Predictions of a model fitted to DFT for possibly hypothetical materials:

We ran ML-r²SCAN+rVV10 on BiK3O3 in Pbcn and found that its bulk elastic modulus is 29 GPa.
When amorphous Hf52Al30Ba18 oxynitride with 8% N is calculated with ML-r2SCAN (remark: a learned potential made the glass), the static dielectric constant is 15.
We ran ML-r2SCAN on Au dissolved in Ru at 700 K and found that its grain boundary segregation free energy is -0.7 eV.
We ran ML-r²SCAN+rVV10 on a-Ta24.6Hf3Ga2.1O70.4 (remark: a learned potential made the glass) and found that its formation energy per atom (E_form) is -3.0 eV per atom.
We ran ML-r2SCAN on V_Co⁰ in Co2ScC in P6222 (Co-rich) and found that its ΔEf is 1.3 eV.
When Ga16Pd3Mn3Li2 in P6/mmm is calculated with ML-r2SCAN, the modulus of rigidity (G) is 46 GPa.
We ran ML-r²SCAN+rVV10 on amorphous silver-germanium-arsenic-sulfur (3 at.% Ag, 38 at.% Ge, 16 at.% As and 43 at.% S) (remark: a learned potential made the glass) and found that its Young's modulus of elasticity is 35 GPa.
We ran ML-r²SCAN+rVV10 with HSE06 band edges on Ga(010)/orthorhombic perovskite-structured NaTaO3(001) and found that its Schottky barrier to the conduction band is 0.0 eV.